Properties predicted by machine learning for real and hypothetical materials:

When glassy Si₀.₉₁Hf₀.₀₉O₁.₀₂₁N₀.₆₅₃ is calculated with ML-r²SCAN+rVV10 (remark: a learned potential made the glass), the mean number of nearest neighbours around a cation is 4.13.
When MnO₁₆Sn₅Sr₄ (C2/m) is calculated with ML-HSE06, the estimated minimum direct band gap is 3.76 eV.
We ran ML-r2SCAN on La2MnNi3P4 (P-4m2) and found that its product of resistivity and mean free path is 31.0 ×10⁻¹⁶ Ω m².
We ran ML-r²SCAN+rVV10 on H₆IrNa₂O₆ (P-1) and found that its elastic tensor component C44 is 21.9 GPa.